Within ML-r²SCAN, the (0001) surface of CsBe2SbF8 (P-3) is found to have an E_vac − E_VBM of 6.50 eV.

The (111) surface of beryllium rhodium oxide (BeRh2O4) (Fd-3m) was studied in ML-r²SCAN, where its E_vac − E_VBM equals 4.43 eV.

The (110) surface of silver holmium selenide (AgHoSe2) (I-42d) was studied in ML-r2SCAN+rVV10 (remark: 4f levels left out), where its E_vac − E_VBM equals 5.79 eV.

Within ML-r2SCAN+rVV10, the (10-14) surface of potassium calcium arsenide (K4CaAs2) (R-3m) is found to have an E_vac − E_VBM of 2.23 eV.

Within ML-r²SCAN, the (110) surface of Cs-Eu-Bi compound CsEuBi (P213) is found to have an E_vac − E_VBM of 1.76 eV.

The (110) surface of barium zinc nitride (Ba2ZnN2) (I4/mmm) was studied in ML-r²SCAN, where its E_vac − E_VBM equals 2.81 eV.

Within ML-r²SCAN, the (001) surface of cesium barium copper hydride (CsBa3Cu2H9) (P-4) is found to have an E_vac − E_VBM of 2.82 eV.

Within ML-r²SCAN, the (001) surface of strontium zirconium nitride (SrZrN2) (P4/nmm) is found to have an E_vac − E_VBM of 2.74 eV.

Within ML-r²SCAN, the (1-10) surface of Sb2Si3S6 (P-1) is found to have an E_vac − E_VBM of 5.54 eV.

The (131) surface of potassium magnesium chloride (K2Mg3Cl8) (C2/m) was studied in ML-r2SCAN+rVV10, where its E_vac − E_VBM equals 7.26 eV.

The (10-1) surface of La2FeAlO6 (P21/c) was studied in ML-r²SCAN, where its E_vac − E_VBM equals 5.37 eV.

The (010) surface of P2SeO8 (Cm) was studied in ML-r²SCAN, where its E_vac − E_VBM equals 8.91 eV.